According to ML-RPBE, HfZrScV4Ru7 (112) in I4/mmm has an adsorption energy of atomic hydrogen at the GGA-RPBE level of -0.78 eV. According to ML-r2SCAN+U, Ca6Mn3Cu2Mo8Rh3O42 in C2/c has a shear modulus of elasticity of 41.2 GPa. At the ML-r2SCAN with hybrid band edges level, a-Sm0.9Tb0.1O1.5 deposited on GaN (remark: a learned potential made the glass; this method failed a lab check; 4f levels left out) shows an electron injection barrier of 1.19 eV. According to ML-GGA-PBEsol, Y8CuSe7 (111) in Fm-3m has a surface energy of 1.03 J/m². At the ML-HSE06+SOC level, In0.75Al0.1875Ga0.0625As/GaSb on InAs(001) (remark: this method failed a lab check) shows a valence-band offset (In0.75Al0.1875Ga0.0625As minus GaSb) of -0.63 eV. According to ML-r2SCAN meta-GGA, BaRh3Al2 in P6_3/mmc has an estimated band gap of 0.00 eV. According to ML-r2SCAN meta-GGA, SrCu3 in P6_3/mmc has a shear modulus of elasticity of 23.2 GPa. According to ML-r2SCAN+D4, CaAl4S7 (110) in Pmn2_1 has an ionisation energy of 6.17 eV. According to ML-r2SCAN+rVV10 with HSE06 band edges, a cubic NaF(100)/cubic BN(111)B junction has a valence-band offset (NaF minus BN) of -4.70 eV. According to ML-r2SCAN meta-GGA, Y6Ni2Ru (112) in Immm has a surface energy of 1.14 J/m². At the ML-HSE06 hybrid DFT level, low albite (NaSi3AlO8) shows an ion-clamped dielectric constant of 2.27. According to ML-HSE06 hybrid DFT, RbLa(SO4)2 in P2_1/m has an estimated band gap of 7.41 eV. At the ML-r2SCAN meta-GGA level, Gd2W3Si4 (121) in Pnma shows a surface energy of 2.00 J/m². According to ML-r2SCAN+rVV10 with HSE06 band edges, a cubic NiAl(110)/rhombohedral RbDyS2(10-14) Schottky contact (remark: this method failed a lab check; 4f levels left out) has an n-type Schottky barrier of 0.99 eV. At the ML model of a dielectric-dependent hybrid+SOC level, the junction between KxNa1−xNbO3 (x = 0.5) and LaxY1−xScO3 (x = 0.5), (001) orientation, at the in-plane lattice constant of KTaO3 (remark: this method failed a lab check) shows a conduction-band offset (La0.5Y0.5ScO3 minus K0.5Na0.5NbO3) of 3.24 eV. At the ML-r2SCAN+rVV10 level, a neutral O vacancy in Pr3ScO6 in Cmc21 (O-rich) shows a formation energy E_f of 6.57 eV. At the ML-r2SCAN+D3 level, glassy S0.62Sb0.23Ge0.15 (remark: a learned potential made the glass) shows an estimated bandgap without tail states of 2.17 eV. At the ML-r2SCAN meta-GGA level, Dy3NiSi2 (101) in Pnma shows a work function Φ of 2.91 eV. According to ML-r2SCAN+rVV10, Sr2Ge2Se5 (11-3) in P2_1/c has a surface energy of 0.50 J/m². According to an ML model of a learned potential, amorphous Se16Si12S72 has a ρ_mass of 2.18 g/cm3. According to ML-r2SCAN+rVV10, glassy As0.41S0.29Ge0.2Se0.1 (remark: a learned potential made the glass) has a Young's modulus E of 23.8 GPa. At the ML-r2SCAN meta-GGA level, Cd2Si3Se7S in Cm shows an enthalpy of formation of -0.59 eV per atom. According to ML-r2SCAN+rVV10, C13H14ZnCl2N2 in P2/c has an electron effective mass of 5.9 m0. According to ML-r2SCAN with HSE06 band edges, a V_{O} center in CdTh(PO4)2 in P-1 (remark: further charges may be stable) has an E(+1/0) - E_VBM of 2.59 eV.